{"compound": "amorphous Ge10Ga14As76", "method": "an ML model of a learned potential", "density ρ [g/cm3]": 4.69}
{"compound": "Zr15Co16Ge10", "space_group": "No. 221", "method": "ML-PBEsol", "E_f [eV atom⁻¹]": -0.63}
{"compound": "Xe(100)/Cu2ZnSnS4(100) heterostructure", "method": "ML-r2SCAN+rVV10 with HSE06 band edges", "hole barrier from Xe into Cu2ZnSnS4 [eV]": -1.58}
{"compound": "ZnO(11-20)/BiSF(001) (P4/nmm) heterostructure", "method": "ML-r2SCAN+rVV10 with HSE06 band edges", "hole barrier from ZnO into BiSF [eV]": -0.69}